Provenance: each value below was estimated by a machine-learned model emulating the named method, and none was calculated or measured. Some random noise has been added.

Evaluating the relaxed interfacial work of separation for tantalum(110) on Ti-terminated Mn5Si3-type pentatitanium trisilicide (0001) with an amount of hydrogen equivalent to 0.39 ML between them (remark: this method has passed no lab check, and failed one on pairs that react) with ML-estimated r²SCAN+rVV10 gives about 3.2 J m⁻².
ML-estimated r²SCAN+rVV10 puts the film-substrate work of separation (including relaxation, with the impurity remaining on the surface where it is more stable) for the copper(001)/B-terminated aluminium diboride-type titanium diboride (0001) stack with nitrogen at 8.8 atoms per nm² between the layers (remark: this method has passed no lab check, and failed one on pairs that react) at about 3.0 J m⁻².
[ML-estimated r²SCAN+rVV10] The relaxed work of separation (cost per unit area of detaching the film, with the impurity on the more favourable face) for the cobalt aluminide (110)-on-titanium disilicide (001) (C54 type) interface carrying an amount of sulfur equivalent to 2/3 ML (remark: this method has passed no lab check, and failed one on pairs that react) is about 1.88 J m⁻².
Turning to strontium(111) deposited over magnesium at a dose of 1.4e15 cm^-2 on TaN-terminated ε-Fe2N-type ditantalum nitride (-12-11) (remark: not checked against measurements), the ML-estimated r²SCAN work of adhesion (energy per area to part the interface into relaxed surfaces, leaving the impurity where the energy is lower) amounts to 1.1 J m⁻².
Here the relaxed separation work (lower of the values for leaving the impurity on the film or on the substrate) for anti-anatase-type dimolybdenum nitride (100) coated with bismuth(0001), with an amount of carbon equivalent to 2.14 ML at the boundary (remark: this method has passed no lab check, and failed one on pairs that react) is given by ML-estimated r²SCAN+rVV10 as about 0.4 J m⁻².
Our ML-estimated r²SCAN+rVV10 estimate of the relaxed film-substrate work of separation for a layer of indium(101) on a substrate of Mn5Si3-type pentatitanium trisilicide (10-10) with 8.8e14 carbon atoms per square centimetre sandwiched between them (remark: this method has passed no lab check, and failed one on pairs that react) is 0.36 J m⁻².
In the case of an interface holding 6.2e14 atoms/cm² of carbon between rhodium(111) and δ-MoN-type molybdenum mononitride (10-11) (remark: this method has passed no lab check, and failed one on pairs that react), the relaxed work of adhesion from ML-estimated r²SCAN+rVV10 is 3.9 J m⁻².
The ML-estimated r²SCAN+rVV10 prediction for the relaxed adhesion energy (work per area to split the interface, minimized over which surface keeps the impurity) of an overlayer of Pt3Sn(111) on rhombohedral trifluoride-type aluminum fluoride (01-12) with carbon at 0.15 monolayer coverage at the buried interface (remark: this method failed a lab check: a work of adhesion's change between two substrates) is 0.3 J m⁻².
ML-estimated r²SCAN puts the film-substrate work of separation (including relaxation, with the impurity remaining on the surface where it is more stable) for the niobium(110)/BaO-terminated cubic perovskite-type barium titanate (001) junction incorporating 8.4e14 sulfur atoms per square centimetre (remark: not checked against measurements) at 0.76 J m⁻².
Result for aluminum(001) on rock salt-type magnesium oxide (001) with 3.8e14 atoms/cm² of carbon between them (remark: not checked against measurements), ML-estimated r²SCAN level, relaxed work of separation: about 0.5 J m⁻².
